Estimated by a model fitted to DFT

crystal & symmetry & system & functional & remark & result \\
\hline
diamond cubic Si & Fd-3m & Pd on Si's site next to Pt on Si's site & surrogate HSE06 & - & binding energy of the -2 complex 1.02 eV \\
rutile GeO2 & - & Ba-on-Ge substitution with a single In atom replacing Ge as its nearest neighbour & ML-predicted HSE06 & - & defect-pair binding energy for Ba_Ge(+1) + In_Ge(0) → Ba_Ge–In_Ge(+1) 0.99 eV \\
bulk 2H-WSe2 & - & silver atom occupying a tungsten site paired with titanium in place of one tungsten atom & estimated HSE06 & - & energy gain upon Ag_W(0) + Ti_W(-1) → Ag_W–Ti_W(-1) 0.61 eV \\
wurtzite AlN & P63mc & Be at a site normally held by Al with substitutional Fe on the Al site as its nearest neighbour & estimated HSE06 & shallow levels aren't counted & energy of the +1/0 transition above the valence band top 0.27 eV \\
La2O3 & - & interstitial Cu atom carrying total charge 0, hexagonal & estimated r2SCAN & - & long-range migration barrier 0.49 eV \\
ferroelectric orthorhombic HfO2 & - & Re at a site normally held by Hf immediately neighbouring Cd on the Hf sublattice & ML-estimated HSE06 & - & binding energy (attraction positive) for Cd_Hf(-2) + Re_Hf(+2) → Cd_Hf–Re_Hf(0) 0.94 eV \\
α-quartz SiO2 & - & Sr replacing a Si atom next to a F atom at an interstitial site & estimated HSE06 & - & fixed-charge binding energy (q = -1) 2.01 eV \\
4H-SiC & - & O_C-Co_i pair & estimated HSE06 & shallow levels aren't counted & transition level above valence band (0/-1) 3.1 eV \\
sinoite (Si2N2O) & - & Mg_Si-Si_i complex & ML-HSE06 & - & binding energy of the +2 complex 2.93 eV \\
InGaZnO4 & P2/m & Sn on In's site next to interstitial In, an ordered alloy & ML-predicted HSE06 & - & binding energy (positive if they attract) (Sn_In(+1) + In_i(+1) + e⁻ → Sn_In–In_i(+1)) -0.31 eV \\
Hf0.5Zr0.5O2 in hafnia's polar orthorhombic form, with Hf and Zr in alternate (001) planes & - & single F interstitial as a nearest neighbour of Al on the Zr sublattice & ML-HSE06 & - & binding energy (positive if they attract) (Fermi level at the conduction band's bottom) 0.19 eV \\
litharge-type SnO & - & S_O + V_O complex in the 0 charge state & ML-predicted r2SCAN & - & long-range migration barrier 2 eV \\